Surrogate-model predictions

{"formula": "film of tetragonal HfSiS(001) on cubic In2O3(100)", "xc": "ML-predicted r2SCAN+rVV10", "remark": "this method failed a lab check: work of separation", "work of separation [J/m²]": 1.2}